# Learned estimates of DFT results for real and hypothetical materials (not calculations)

Crystal; Symmetry; System; Method; Remark; Result
Ir (111) on a MoB₂ (01−12) substrate; -; -; ML-r2SCAN+rVV10; this method failed a lab check; work of separation 4.2 J/m²
amorphous Ta64Zr25Sr11 oxide; -; -; ML-r2SCAN with HSE06's shift; "a learned potential made the glass; this method failed a lab check"; estimated Tauc gap 4.8 eV
orthorhombic CoAsS (100) on a hexagonal MoTe₂ (0001) substrate, coincidence cell 2; -; -; ML-r2SCAN+rVV10 with HSE06 band edges; -; valence offset (film less substrate) -0.6 eV
amorphous 88TiO₂–12CaO (mol%); -; -; ML-r2SCAN+rVV10; a learned potential made the glass; density 3.8 g/cm³
Ni₃Sn₄/InAs (110) contact; -; -; ML-r2SCAN with HSE06 band edges; this method failed a lab check; electron barrier -0.3 eV
PdF2-type MgF₂; -; S atom occupying a F lattice site; an ML model of the study of a defect (r2SCAN, against HSE06's band edges); further charges may be stable; defect's formation energy in mid-gap, under the growth that favours it 3.9 eV
I4/mmm BaO2(001) on R-3m KPrO2(0001); -; -; ML-r2SCAN+rVV10 with HSE06 band edges; 4f levels left out; valence offset (film less substrate) -2.6 eV
Ba₂₄Mg₇PtO₃₂; C2/m; -; ML-PBE0; -; estimated band gap 3.6 eV